Surrogate-model predictions

Task: estimate the estimated r2SCAN result for the 0 state of Sn_C with a neighbouring V_C in SiC (4H).
Answer: activation energy for migration 5.67 eV

Task: estimate the estimated r2SCAN result for Co interstitial in the +2 charge state in GaP (zinc-blende).
Answer: activation energy for migration 0.72 eV